Q: What does ML-r²SCAN on a learned potential's paths give for oxygen vacancy hopping in Y$_2$OC$_2$N$_4$ [C2/c, no. 15] (ion charge: -2, path: the easiest)?
A: The migration barrier is 1.55 eV.

Task: estimate the ML-HSE06 on a learned potential's paths result for interstitial lithium (Li$_{\mathrm{i}}$) diffusion in GaZnLiSe$_3$ [Cm, no. 8] (ion charge: 1, path: the easiest).
Answer: migration barrier 0.36 eV